# ML estimates for real and hypothetical materials (not calculations)

orthorhombic Mg2CdO3 (Cmc2_1), calculated at 300 K
functional: ML-r²SCAN
median group velocity of heat-carrying phonons: 2.93 km s⁻¹

cubic AgGaLa4S8 (F-43m), calculated at 300 K
functional: ML-r²SCAN
median group velocity of heat-carrying phonons: 1.91 km s⁻¹

monoclinic Ba6Zr9Tl4O26 (Cm), calculated at 300 K
functional: ML-r²SCAN
median group velocity of heat-carrying phonons: 2.13 km s⁻¹

triclinic MgIn2TeSe3 (P1), calculated at 300 K
functional: ML-r2SCAN+rVV10
median group velocity of heat-carrying phonons: 1.68 km s⁻¹

tetragonal CdClF (P4/nmm), calculated at 300 K
functional: ML-r2SCAN+rVV10
median group velocity of heat-carrying phonons: 2.12 km s⁻¹

Ca8Fe2Ru2O13 (C2/m), at 300 K
functional: ML-r2SCAN+U
median group velocity of heat-carrying phonons: 3.69 km s⁻¹

monoclinic Ho2CeS5 (P2_1), calculated at 300 K
functional: ML-r²SCAN
median group velocity of heat-carrying phonons: 2.36 km s⁻¹

Ca3BiP (Pnma), at 300 K
functional: ML-r2SCAN+rVV10
median group velocity of heat-carrying phonons: 1.77 km s⁻¹